Surrogate-model predictions

Formula & Space group & Case & Method & Remark & Result \\
\hline
2H-WS2 & P63/mmc & nearest-neighbor pair of interstitial Cl and a V_S vacancy & ML-estimated HSE06 & - & binding energy (positive if they attract) (Fermi level at mid-gap) 1.81 eV \\
Ge & Fd-3m & C hopping via vacancies, diamond-cubic, on Ge's site, paired with a vacancy of Ge, charge +1 & ML-predicted r2SCAN & - & migration energy 2.26 eV \\
hexagonal La2O3 & - & single Ti atom replacing La and a single C atom replacing La on neighbouring sites & estimated HSE06 & shallow levels aren't counted & transition level above valence band (-5/-6) 4.8 eV \\
zinc-blende GaAs & - & Cl at an interstitial site immediately neighbouring Sn occupying one Ga site & estimated HSE06 & - & neutral-state association energy 1.08 eV \\
Sc2O3 & Ia-3 & Sb migration by the interstitial mechanism, bixbyite, charge +5 & ML-predicted r2SCAN & - & rate-limiting migration barrier 2.4 eV \\
In0.5Ga0.5As, with In and Ga in alternate (001) planes (the real alloy is mostly random) & - & Sn on In's site next to Ta on In's site & ML-predicted HSE06 & - & binding energy (positive if they attract) (between neutral defects) 0.01 eV \\
4H-SiC & - & complex of S occupying one C site and one Mg atom in place of a host C atom at nearest-neighbour separation & surrogate HSE06 & shallow levels aren't counted & +3/+2 level, VBM-referenced 0.19 eV \\
monoclinic ZrO2 & - & complex of Mo substituting for Zr and F on the O sublattice at nearest-neighbour separation & surrogate HSE06 & - & energy gain upon F_O(+1) + Mo_Zr(+1) → F_O–Mo_Zr(+2) -0.24 eV \\
diamond cubic Si & Fd-3m & Pd_Si-Sb_Si pair & ML-HSE06 & shallow levels aren't counted & thermodynamic 0/-1 level above the valence band 1.01 eV \\
α-Al2O3 & R-3c & nearest-neighbour configuration of an extra N atom between lattice sites and one Cu atom in an interstitial position & ML-estimated HSE06 & shallow levels aren't counted & transition level above valence band (+3/+2) 1.68 eV \\
CdTe & F-43m & bromine migration by the interstitial mechanism, zinc-blende, charge -1 & ML-predicted HSE06 & - & activation energy for migration 0.83 eV \\
monoclinic Ga2O3 & - & complex of the V_Ga defect and the Ga monovacancy at nearest-neighbour separation & surrogate HSE06 & shallow levels aren't counted & energy of the -3/-4 transition below the conduction band bottom 1.68 eV \\
SiGe, ordered as zinc blende (the real alloy is random) & - & As on Ge's site next to Se on Ge's site & ML-predicted HSE06 & shallow levels aren't counted & transition level below conduction band (+1/0) 0.05 eV \\
zinc-blende GaSb & - & first-neighbour pair formed by one Cu atom in place of a host Ga atom and one F atom in an interstitial position & ML-predicted HSE06 & shallow levels aren't counted & transition level above valence band (0/-1) 0.13 eV \\
2H-MoS2 & - & Mn_Mo substitutional defect immediately neighbouring Ge substituting for Mo & ML-predicted HSE06 & - & binding energy, neutral complex from neutral partners 0.51 eV \\
α-SnO & P4/nmm & Ta on Sn's site next to interstitial Cl & surrogate HSE06 & shallow levels aren't counted & location of ε(+2/0) above the valence band edge 0.21 eV \\
bixbyite In2O3 & Ia-3 & S on O's site next to Zn on In's site & ML-estimated HSE06 & shallow levels aren't counted & energy of the +1/-1 transition above the valence band top 2.07 eV \\
Hf0.5Zr0.5O2 in hafnia's polar orthorhombic form, with Hf and Zr in alternate (001) planes & - & Ge replacing a Zr atom paired with the Hf vacancy & ML-predicted HSE06 & - & binding energy at E_F = the host's own trapped hole's level 0.24 eV \\
rutile GeO2 & - & nearest-neighbor pair of Zn on the Ge site and Ga substituting for O & ML-HSE06 & - & fixed-charge binding energy (q = +5) 3.1 eV \\
wurtzite GaN & - & interstitial O atoms in charge state +2 & estimated r2SCAN & - & hopping barrier for long-range diffusion 1.94 eV \\
monoclinic HfO2 & - & Cu interstitial beside an O vacancy & surrogate HSE06 & - & binding energy of the pair in charge state +3 0.26 eV \\
diamond & - & Mg_C with a neighbouring V_C [-2] & ML-predicted HSE06 & - & rate-limiting migration barrier 8.17 eV \\
zinc-blende ZnSe & - & Ga substituting for Zn next to interstitial H & surrogate HSE06 & shallow levels aren't counted & transition level above valence band (+2/0) 1.1 eV \\
α-quartz SiO2 & - & first-neighbour pair formed by substitutional I on the O site and the C-on-Si substitution & surrogate HSE06 & shallow levels aren't counted & transition level above valence band (+1/0) 5.55 eV \\